Au2Sc2Sr (space group C2/m) / ML-r2SCAN / ħω_p,min 1.8 eV
C10H8BrN3O2 (space group P-1) / ML-r²SCAN+rVV10 shifted to the HSE06 gap / Abbe no. 14
CaMn2Ru (space group Pmmn) / ML-r2SCAN / average volume per atom 20 Å³ per atom
CaO6SeZr (space group P-31c) / ML-r2SCAN / vib. free energy (1000 K) -194 meV per atom
AuGa4La2 (space group P-4m2) / ML-r2SCAN / crystallographic density Dx 7.9 g cm⁻³
GaLaPdZn2 (space group Imm2) / ML-r2SCAN / C11 122 GPa
NaS8W2Y (space group I-4) / ML-r²SCAN shifted to the HSE06 gap / refractive index along the c axis at 589 nm 3.1
Co3Fe3GaPt (space group P4/mmm) / ML-r2SCAN / S-wave velocity VS 2.9 km/s
NdOCl (space group P4/nmm) / ML-r²SCAN+rVV10 and r²SCAN / intensity of the strongest IR band 1200 km/mol
Al4AuCo2Hg9Zr4 (space group I4/mmm) / ML-r2SCAN / maximum atomic magnetic moment μ_max 1.5 Bohr magnetons
GeMg2S4 (space group Pnma) / ML-r2SCAN / hole Fröhlich parameter αh 1.8
Bi2Co4LuO12Sc (space group Pnna) / ML-r2SCAN / electron m* (∥ c) 0.9 mₑ